- Tb2Mg8MnIr (P-4, No. 81): ML-DFT (r2SCAN) interband ε2 (3 eV) 10.0